These notes report only estimates from a machine-learned model of what the named methods would give, not calculations or measurements. Some random noise has been added.

Method: ML-predicted HSE06 hybrid DFT; property: E_bind (positive means attraction) for neutral defects; structure: a substitutional O impurity at the Ge site next to a substitutional Mg impurity at the Si site in zinc-blende Si0.5Ge0.5 (an ordered alloy); value: 2.66 eV.
For the overall cluster binding energy (all species neutral, positive when more stable than the fully separated parts) of the vacancy-dopant cluster Te3SbV in diamond cubic Si (Fd-3m), ML-predicted HSE06 hybrid DFT yields 10.0 eV.
Evaluating the interfacial segregation energy (energy at the preferred interface site, taking the semiconductor interior as zero) for a single H interstitial at the interface of Mo on Si (100) (remark: an idealized interface) with ML-predicted r2SCAN meta-GGA gives -0.9 eV.
Within ML-predicted HSE06 hybrid DFT, the E$_{b}$ (neutral defects, > 0 is attractive) for a Sc-on-Sn substitution paired with an Al interstitial defect in rutile tin dioxide (P4$_{2}$/mnm) comes to 3.8 eV.
Checked the ML-predicted HSE06 hybrid DFT pair stabilization energy (energy saved by combining two neutral defects into a neutral complex) for one Sn atom in place of a host W atom next to a vacant W site in monolayer WS2 and got 0.7 eV.
For an interface holding 9.6e14 atoms/cm² of S between Sn (100) and wurtzite-type GaN (10-10) (remark: this method failed its lab check), the ML-predicted r2SCAN+rVV10 relaxed work of adhesion is 0.7 J/m2.
As for a W_i-Nb_i pair in cadmium(II) telluride, the pair binding energy (neutral pair from neutral constituents, positive if bound) with ML-predicted HSE06 hybrid DFT comes out at 3.7 eV.
Property: segregation energy per atom (most stable interface position minus a position inside the semiconductor); system: Be on the Si sublattice at the interface between TaIr3 (relaxed from COD 1538001) and Si (100) (remark: an idealized interface); ML-predicted r2SCAN meta-GGA value: -2.2 eV.
The ML-predicted HSE06 hybrid DFT number for the binding energy E_b (> 0 is attractive) for neutral pair from neutral constituents of Ge on Hf's site next to Pt on Si's site in HfSiO4 (I41/amd) is 1.13 eV.
Evaluating the interface segregation energy (lowest-energy interface site minus semiconductor bulk site) for the Al interstitial at the buried interface of Ta5Si3 (relaxed from COD 1528331)-covered Ge (100) (remark: an idealized interface) with ML-predicted r2SCAN meta-GGA gives -3.0 eV.
Density functional theory with ML-predicted HSE06 hybrid DFT puts the binding energy (positive if they attract) (between neutral defects) for interstitial C next to interstitial N in 3C-SiC (F-43m) at 1.80 eV.
ML-predicted HSE06 hybrid DFT total binding energy (fully separated minus clustered, neutral charge states throughout) for the vacancy-dopant cluster SnBi3V in diamond cubic Si (Fd-3m, #227): 6.0 eV.
The ML-predicted r2SCAN+rVV10 data give the impurity-modified work of separation for a film of Cd (0001) on B-terminated aluminium diboride-type ZrB2 (0001) with a sheet density of 2.9e14 B atoms per cm² at the interface (remark: this method has passed no lab check, and failed one on pairs that react) as about 1.4 J/m2.
ML-predicted r2SCAN meta-GGA puts the separation energy per unit area (after relaxation, impurity kept on the side that minimizes the energy) for the V (110)/rhombohedral oxyfluoride-type YOF (0001) interface with H at a coverage of 0.62 ML (remark: not checked against measurements) at 0.3 J/m2.
Based on ML-predicted HSE06 hybrid DFT, the E_bind for neutral defects (> 0 is attractive) for a C–Se defect pair (C_O–Se_O) in disilicon dinitride oxide (#36) is estimated at -0.2 eV.
Using ML-predicted HSE06 hybrid DFT, we find that the association energy (neutral pair from neutral constituents, positive = bound) for Pt on Si's site next to interstitial Na in diamond cubic Si (Fd-3m) is 1.57 eV.
